1. CsCuSe2 (#12), neutral V_Cu, Cu-rich: ML-r2SCAN meta-GGA formation energy 0.86 eV
2. Ta2Ti21In7N38 (P2/c), neutral N vacancy, N-rich: ML-r2SCAN meta-GGA formation energy -0.15 eV
3. Al3RhO6 (#148), neutral V_O, O-rich: ML-r2SCAN meta-GGA formation energy 4.63 eV
4. Ti12Al3Sb (#47), neutral V_Al, Al-rich: ML-r2SCAN meta-GGA formation energy 3.59 eV
5. TbCu2Al (#194), neutral V_Cu, Cu-rich: ML-r2SCAN meta-GGA formation energy 0.98 eV
6. Ti4Co2Si3 (#38), neutral V_Ti, Ti-rich: ML-r2SCAN meta-GGA formation energy 2.74 eV
7. In2HfSn (#225), neutral V_Hf, Hf-rich: ML-r2SCAN meta-GGA formation energy -0.01 eV
8. KSbSeO6 (#74), neutral V_O, O-rich: ML-HSE06 hybrid DFT formation energy 1.60 eV